Surrogate-model predictions

Task: estimate the ML-r2SCAN+rVV10 result for P21/c Mg3P2O8(011) on P-31m SrSb2O6(10-12).
Answer: work of interfacial separation 0.88 J m-2

Task: estimate the ML-r2SCAN+rVV10 result for ZrW2(110) grown on PrHg(110).
Answer: work of interfacial separation 3.09 J m-2

Task: estimate the ML-r2SCAN+rVV10 result for MnGa(001) grown on LaInO3(100) (remark: this method failed a lab check: work of separation).
Answer: work of interfacial separation 2.25 J m-2

Task: estimate the ML-r2SCAN+rVV10 result for P63/mmc Be(0001) on P4mm BaTiO3(100) (remark: this method failed a lab check: work of separation).
Answer: work of interfacial separation 1.4 J m-2

Q: What does ML-r2SCAN+rVV10 give for Ir(111) grown on TiO2(112) (I41/amd) (remark: this method failed a lab check: work of separation)?
A: The work of interfacial separation is 1.09 J m-2.

Task: estimate the ML-r2SCAN+rVV10 result for Sn(101) grown on TbAs(100).
Answer: work of interfacial separation 0.86 J m-2

Task: estimate the ML-r2SCAN+rVV10 result for Pm-3m MgPd(100) on P-3m1 TiSe2(0001).
Answer: work of interfacial separation 1.67 J m-2

Task: estimate the ML-r2SCAN+rVV10 result for LuPO4(100) grown on WSe2(0001).
Answer: work of interfacial separation 0.32 J m-2

Task: estimate the ML-r2SCAN+rVV10 result for Al(100) grown on Nd2O3(0001) (remark: this method failed a lab check: work of separation).
Answer: work of interfacial separation 1.01 J m-2

Task: estimate the ML-r2SCAN+rVV10 result for Pm-3m Ni3Ge(100) on R-3c Ni3C(11-23).
Answer: work of interfacial separation 5.24 J m-2

Task: estimate the ML-r2SCAN+rVV10 result for LuRh2(110) grown on SbI3(01-12) (remark: this method failed a lab check: work of separation).
Answer: work of interfacial separation 1.97 J m-2

Q: What does ML-r2SCAN+rVV10 give for Au(100) grown on Fe3Al2Si4(010)?
A: The work of interfacial separation is 3.22 J m-2.

Task: estimate the ML-r2SCAN+rVV10 result for Cu(111) on WSi-ended W5Si3(110) (W5Si3 structure) (remark: this method has passed no lab check, and failed one on pairs that react).
Answer: work of separation (WoS) 3.85 J m-2

Q: What does ML-r2SCAN+rVV10 give for Pm-3m HoHg(100) on P-62m TaN(10-10)?
A: The work of interfacial separation is 3.97 J m-2.

Task: estimate the ML-r2SCAN+rVV10 result for Cmcm BaPd(010) on Pm-3n V3Sb(100).
Answer: work of interfacial separation 1.49 J m-2

Q: What does ML-r2SCAN+rVV10 give for LuMg(100) grown on Ag(110)?
A: The work of interfacial separation is 2.79 J m-2.